Surrogate-model predictions

[ML-predicted HSE06 hybrid DFT] HfO2 (Pca21), pair made of a substitutional Si impurity at the Hf site and a substitutional P impurity at the Hf site (remark: shallow levels aren't counted): (2+/+) defect level above the top of the valence band = 0.8 eV
[ML-estimated HSE06 hybrid DFT] low quartz (SiO2), pair made of a substitutional Ga impurity at the Si site and a substitutional Ag impurity at the Si site (remark: shallow levels aren't counted): (+/0) defect level above the top of the valence band = 0.5 eV
[ML-HSE06 hybrid DFT] antiferrodistortive TiSrO3, pair made of a Sr-site vacancy and a substitutional Si impurity at the O site (remark: shallow levels aren't counted): (3−/4−) defect level above the top of the valence band = 3.08 eV
[ML-predicted HSE06 hybrid DFT] diamond (C), pair made of interstitial vanadium and the vacancy (remark: shallow levels aren't counted): (2+/+) defect level below the bottom of the conduction band = 4.93 eV